These calculated values have been blurred a little, so none is exact

## hexagonal GeO2, nearest-neighbor pair of a P atom occupying a Ge site and F on the O site
approximate HSE06 results
remark: F_O–P_Ge(0) has rearranged away from the named sites
thermodynamic charge transition level (+2/0) from the valence band: 3.82 eV

## monoclinic HfO2 in P21/c, nearest-neighbour pair of a single F atom replacing O and the S_O substitutional defect
approximate HSE06 results
remark: F_O–S_O(+7) is lower with its parts further apart; F_O–S_O(+7) may not be converged; the host may rearrange around S_O(+6); S_O(+6) may not be converged; a level of F_O–S_O may be missing
energy lowering upon pairing, F_O(+1) + S_O(+6) → F_O–S_O(+7): -1.11 eV

## alpha-Al2O3, substitutional zirconium on the aluminum sublattice beside substitutional germanium on the aluminum sublattice
approximate HSE06 results
remark: some electrons of Ge_Al–Zr_Al(-3) may be the host's own
energy released by the reaction Ge_Al(-2) + Zr_Al(-1) → Ge_Al–Zr_Al(-3): 0.91 eV

## WS2 in P63/mmc, mobile interstitial H carrying total charge -1, bulk 2H
approximate r2SCAN results
remark: r2SCAN's barrier changed by -0.10 eV from the smaller supercell to the larger, so it may not be converged in the cell's size
migration barrier (within the (0 0 1) plane): 0.05 eV

## zinc-blende GaAs in F-43m, O in place of one As atom next to the Ga vacancy
approximate HSE06 results
remark: v_Ga can rearrange into a lower defect
binding energy (positive if they attract) (Fermi level at the valence band's top): 1.55 eV

## ZnO in P63mc, interstitial Ga atoms with charge +3, wurtzite
approximate HSE06 results
remark: In r2SCAN a form with the displaced host atom further from the guest, or the host further rearranged, lies up to 0.3 eV below the lowest compact form
migration energy (within the (0 0 1) plane): 1.13 eV

## Ga2O3 in C2/m, -2 state of vacancy-mediated Ti_Ga (V_Ga partner), β-phase
approximate HSE06 results
hopping barrier for long-range diffusion (along [0 1 0]): 3.14 eV

## β-Si3N4, O at a site normally held by N next to the Si monovacancy
approximate HSE06 results
remark: the host may rearrange around O_N–v_Si(-1); O_N–v_Si can rearrange into a lower defect; v_Si can rearrange into a lower defect
stabilization energy of the pair in O_N(+1) + v_Si(-2) → O_N–v_Si(-1): 3.29 eV

## cubic BAs in F-43m, C substituting for As next to an empty As lattice site
approximate HSE06 results
remark: C_As–v_As(-1) can rearrange into a lower defect; C_As–v_As(-2) can rearrange into a lower defect; at or just beyond a band edge in HSE06
thermodynamic charge transition level (-1/-2) from the valence band: 2.43 eV

## α-quartz SiO2, one Sn atom in place of a host Si atom next to Mg on the Si sublattice
approximate HSE06 results
remark: the host may rearrange around Mg_Si–Sn_Si(+2); the host may rearrange around Mg_Si–Sn_Si(0)
ε(+2/0) referenced to the valence band edge: 0.97 eV

## monoclinic ZrO2 in P21/c, Ga on Zr's site next to a vacancy of O
approximate HSE06 results
binding energy of the +1 complex: 1.42 eV

## La2O3, W_int, q = +2, hexagonal
approximate r2SCAN results
diffusion barrier (within the (0 0 1) plane): 1.9 eV

## zinc-blende SiGe, one O atom in an interstitial position adjacent to the F_i defect, an ordered alloy
approximate HSE06 results
transition level above valence band (+1/-1): 0.14 eV

## CoSi2 in Fm-3m, palladium hopping via vacancies, fluorite-type, on Co's site, paired with a vacancy of Co
approximate r2SCAN results
hopping barrier for long-range diffusion (in all three dimensions): 2.82 eV

## bulk 2H-WSe2, one N atom in place of a host Se atom in the first coordination shell of Ta substituting for W
approximate HSE06 results
pair binding energy for a Fermi level at mid-gap: -0.36 eV

## wurtzite GaN, interstitial F next to interstitial F
approximate HSE06 results
remark: the host may rearrange around F_i–F_i(+1); F_i can rearrange into a lower defect
binding energy of the +1 complex: 3.03 eV

## c-Si, B_Si-B_Si pair
approximate HSE06 results
binding energy for B_Si(-1) + B_Si(-1) + 2 h⁺ → B_Si–B_Si(0): -0.49 eV

## tetragonal SrTiO3, P in interstitial configuration with charge +5
approximate HSE06 results
diffusion barrier (in all three dimensions): 2.82 eV

## InGaZnO4 in P2/m, Sn_Ga-F_i complex, an ordered alloy
approximate HSE06 results
remark: F_i can rearrange into a lower defect
complex binding energy with E_F at mid-gap: 1.04 eV

## ZnTe in F-43m, interstitially diffusing Cr [+1], zinc-blende, unpaired electrons: 5
approximate r2SCAN results
migration barrier (in all three dimensions): 0.37 eV

## rutile SnO2, +1 state of Au(i)
approximate HSE06 results
activation energy for migration (along [0 0 1]): 0.27 eV

## Hf0.5Zr0.5O2 in hafnia's polar orthorhombic form, with Hf and Zr in alternate (001) planes, O vacancy beside Al in place of one Hf atom
approximate HSE06 results
binding energy (positive if they attract) (Al_Hf(-1) + v_O(-2) → Al_Hf–v_O(-3)): -0.22 eV

## BN in F-43m, C_N-Mg_B pair
approximate HSE06 results
complex binding energy for total charge -2: -2.52 eV

## 2H-AlN, S-on-N substitution adjacent to Ca at a site normally held by Al
approximate HSE06 results
+1/0 thermodynamic level (from VBM): 0.26 eV

## bixbyite In2O3 in Ia-3, 1NN complex of substitutional Al on the In site with Zr at a site normally held by In
approximate HSE06 results
binding energy for E_F pinned at the host's own trapped hole's level: -0.14 eV

## 4H-SiC, P substituting for Si beside Mg replacing a Si atom
approximate HSE06 results
pair binding energy at total charge 0: 0.37 eV

## hafnon, HfSiO4, La on the Hf sublattice immediately neighbouring substitutional La on the Hf site
approximate HSE06 results
+1/0 level, VBM-referenced: 0.41 eV

## α-SnO, one N atom in place of a host O atom immediately neighbouring an empty Sn lattice site
approximate HSE06 results
energy gain upon N_O(-1) + v_Sn(-2) + 2 h⁺ → N_O–v_Sn(-1): -0.66 eV

## yttrium aluminum oxide (Y$_{3}$Al$_{5}$O$_{12}$) in Ia$\bar{3}$d, No. 230, interstitial vanadium diffusion, garnet, 4+ charge state, unpaired electrons: 1
approximate r²SCAN results
remark: In r2SCAN a form with the displaced host atom further from the guest, or the host further rearranged, lies up to 0.2 eV below the lowest compact form
3D migration barrier: 1.35 eV

## ZB InP, nearest-neighbor pair of P at an In site and substitutional Mg on the In sublattice
approximate HSE06 results
ε(0/-1) − E_V: 1.3 eV

## MgO in Fm-3m, lithium in place of one magnesium atom paired with a missing magnesium atom
approximate HSE06 results
ε(-1/-2) referenced to the valence band edge: 1.26 eV

## Ti in P63/mmc, vanadium migration by the vacancy mechanism, hcp, on Ti's site, paired with a vacancy of Ti
approximate r²SCAN results
remark: The search reached its limit of time before it had tried every likely hop, so a lower path is likelier than usual
migration barrier (in all three dimensions): 0.24 eV